Sr-Zn-Pd-Al compound SrZnPdAl2 (I4mm, no. 107) by ML-r2SCAN => interband ε_2 at 1.5 eV 25.6
hafnium selenide (Hf2Se3) (R-3, no. 148) by ML-r²SCAN+rVV10 => figure of merit ρλ along the optimal transport axis 21.5 ×10⁻¹⁶ Ω m²
Li2PtBr4 (P4/mmm), at 300 K by ML-r²SCAN+rVV10 => coherence contribution to lattice thermal conductivity in percent 10.1
Cs4PuSi2Br16 (P-1, no. 2) by ML-r²SCAN+rVV10 shifted to the HSE06 gap => long-wavelength index of refraction 1.87